{"compound": "amorphous Sm0.7Ho0.3O1.5 on GaN", "method": "ML-r2SCAN with hybrid band edges", "remark": "a learned potential made the glass; this method failed a lab check; 4f levels left out", "CBO (Sm₀.₇Ho₀.₃O₁.₅ relative to GaN) [eV]": 1.22}